Surrogate-model predictions

Si2N2O [Cmc21], Cl_N–V_N pair [+3], orthorhombic | estimated r2SCAN | kinetic barrier to long-range diffusion 4.5 eV
La2O3, mobile interstitial Zr in charge state +2, hexagonal | ML-predicted r2SCAN | migration enthalpy 1.73 eV
C [Fd-3m], B_int(-2), diamond-cubic | ML-HSE06 | migration barrier 2.46 eV
SrTiO3 [I4/mcm], F migration by the interstitial mechanism, tetragonal, charge +1 | surrogate HSE06 | kinetic barrier to long-range diffusion 2.27 eV